| compound | space group | theory | optical absorption edge at 10 μm⁻¹ (direct transitions only) [eV] |
|---|---|---|---|
| FrLiSe | P-3m1 | ML-r2SCAN shifted to the HSE06 gap+SOC | 3.62 |
| Sr4SnP4 | P42/nmc | ML-r2SCAN+rVV10 shifted to the HSE06 gap | 2.30 |
| Rb2SrPa2S7 | I4/mmm | ML-r2SCAN+rVV10 shifted to the HSE06 gap | 2.89 |
| HfNb6O17 | C2 | ML-r2SCAN shifted to the HSE06 gap | 4.57 |
| LaGdO3 | Pm-3m | ML-r2SCAN shifted to the HSE06 gap | 5.53 |
| Mg5Zn10P6Se3O3 | Cmc21 | ML-r2SCAN+rVV10 shifted to the HSE06 gap | 3.30 |
| HfPO3F | P21/c | ML-r2SCAN+rVV10 shifted to the HSE06 gap | 5.22 |
| CsSH | Cmc21 | ML-r2SCAN shifted to the HSE06 gap | 5.06 |